However they are worded, all statements below give machine-learned estimates of the named method's results, not calculations or measurements. Some random noise has been added.

Evaluating the binding energy (positive if they attract) (between neutral defects) for aluminum at an interstitial site complexed with sulfur-site bismuth in cubic zinc sulfide with ML-predicted DFT-HSE06 gives about 4.1 eV.
Property: energy of segregation (dopant at the optimal interface site minus dopant in the semiconductor); system: the Ga_Si substitutional defect at an interface site in the amorphous La0.8Si0.2O1.6/Si(001) stack (remark: an idealized interface; a learned potential made the glass); ML-predicted DFT-r2SCAN value: -0.4 eV.
Applied to a vacant site bordered by two N in substitutional positions in α-germanium with interstitial Ni attached (remark: all defects neutral), ML-predicted DFT-HSE06 gives the incremental interstitial binding energy as about 2.14 eV.
The ML-predicted DFT-r2SCAN prediction for the segregation energy of an interstitial Li atom where Hf5Ge3 meets Si(110) (remark: an idealized interface) is about -1.0 eV.
For Ge on Sr's site next to interstitial Hf in tetragonal SrTiO3 (I4/mcm), the pairing energy (positive = bound) for neutral pair from neutral constituents expected from ML-predicted DFT-HSE06 is 3.40 eV.
With ML-predicted DFT-HSE06, the pairing energy (isolated neutral defects minus neutral pair, positive if bound) for a defect pair in single-layer MoTe2 with the Mg_Te substitutional defect next to an empty Mo lattice site is 2.4 eV.
Note on a sulfur–copper defect pair (S_O–Cu_Ge) in tetragonal GeO₂: pairing energy (> 0 is attractive) for neutral pair from neutral constituents with ML-predicted DFT-HSE06 is 1.3 eV.
For Sc at an interstitial site bound to a monovacancy with four Sn substituted in its first shell in elemental silicon, the ML-predicted DFT-HSE06 attachment energy (one extra neutral interstitial joining a neutral cluster, positive if bound) is 0.86 eV.
